Note: every value here is a machine-learned estimate of the named method's result; none was calculated or measured. Some random noise has been added.

For reference, the surrogate r2SCAN best-site segregation energy (interface minus semiconductor interior) for substitutional Mg at the interface that SiGe(110) forms with Y3Si5 (AlB2 type with ordered vacancies) (remark: an idealized interface) is about -2.07 eV.
We report the surrogate r2SCAN bulk-to-interface segregation energy for Te at a site normally held by Si placed at the Mo-on-Si(001) interface (remark: an idealized interface) as about -0.6 eV.
The surrogate HSE06 association energy (energy released on pairing, with all species neutral) for the nearest-neighbour configuration of one S atom in place of a host Si atom and an extra Zn atom between lattice sites in Si (Fd-3m) is about 1.61 eV.
Estimated work of adhesion (energy per area to part the interface into relaxed surfaces, leaving the impurity where the energy is lower) for RuAl(110)/aluminium diboride-type ScB2(10-11) with H at an areal density of 7.2 nm^-2 between film and substrate (remark: this method has passed no lab check, and failed one on pairs that react) (surrogate r2SCAN+rVV10): about 2.1 J/m2.
Surrogate r2SCAN+rVV10 predicts the film-substrate work of separation (including relaxation, with the impurity remaining on the surface where it is more stable) for Sn(100) on B-ended ScB2(0001) (aluminium diboride structure) with S at 1.17 monolayer coverage where the two meet (remark: this method has passed no lab check, and failed one on pairs that react) to be 0.90 J/m2.
The surrogate r2SCAN+rVV10 functional places the separation energy per unit area (after relaxation, impurity kept on the side that minimizes the energy) for an interface holding 6.0e14 atoms/cm² of B between In(101) and Al-ended LiAlO2(101) (γ-LiAlO2 structure) (remark: this method failed a lab check: a work of adhesion's change between two substrates) at 1.06 J/m2.
Our surrogate r2SCAN estimate of the film-substrate work of separation (including relaxation, with the impurity remaining on the surface where it is more stable) for the TiN(001)/bixbyite-type Y2O3(110) interface with Cl at a dose of 1.3e15 cm^-2 (remark: not checked against measurements) is 0.45 J/m².
Density functional theory with surrogate HSE06 puts the binding energy (drop in energy from two distant neutral defects to one neutral pair) for the nearest-neighbour pair of the Zn interstitial and an extra Zr atom between lattice sites in diamond at 4.5 eV.
As for Bi on the O sublattice adjacent to the N-on-O substitution in TiO2 (P42/mnm), the neutral-state binding energy with surrogate HSE06 comes out at about 2.69 eV.
For the Nb(110)-on-YB-ended YB2(11-21) (aluminium diboride structure) interface carrying a sheet density of 5.2e14 C atoms per cm² (remark: this method has passed no lab check, and failed one on pairs that react), the relaxed separation work (lower of the values for leaving the impurity on the film or on the substrate) expected from surrogate r2SCAN+rVV10 is 3.26 J/m2.
The surrogate r2SCAN prediction for the interface segregation energy of the Bi_Si substitutional defect at the plane of contact between GdSi (FeB type) and Si(110) (remark: an idealized interface) is about -2.6 eV.
The surrogate r2SCAN value of the film-substrate work of separation (including relaxation, with the impurity remaining on the surface where it is more stable) for the Pd(111)/Zr-ended aluminium diboride-type ZrB2(0001) stack with C impurities at 3.3e14 cm⁻² between the layers (remark: not checked against measurements) is 4.7 J/m².
[surrogate HSE06] The interstitial-to-cluster binding energy for a complex of one vacancy and four Sb on adjoining lattice sites in silicon after capturing a single Na interstitial (remark: all defects neutral) is 1.10 eV.
Method: surrogate r2SCAN+rVV10; property: relaxed separation work (lower of the values for leaving the impurity on the film or on the substrate); structure: Ta(110) on N-ended ε-Fe2N-type Ta2N(11-21) with 2.0e14 Si atoms per square centimetre between them (remark: this method has passed no lab check, and failed one on pairs that react); value: 3.8 J/m2.
System: the V_Si defect directly beside the Sr_Si substitutional defect in ZrSiO4 (remark: all defects neutral); functional: surrogate HSE06; pairwise binding energy: 1.6 eV.
For monoclinic tungsten trioxide-type WO3(010) covered first with 8.1e14 atoms/cm² of F and then with Ni(111) (remark: not checked against measurements), the relaxed film-substrate work of separation expected from surrogate r2SCAN is 0.63 J/m².
Using surrogate HSE06, we find that the capture energy (drop in energy on adding one neutral interstitial to the neutral cluster) for a single Zn2V defect in germanium after capturing interstitial Zr is about 2.42 eV.
The predicted relaxed separation work for a layer of TiN(001) on a substrate of Ti-ended Ti2AlC(0001) (211 MAX structure) with B at a coverage of 0.45 ML sandwiched between them (remark: this method has passed no lab check, and failed one on pairs that react), using surrogate r2SCAN+rVV10, is 2.66 J/m2.
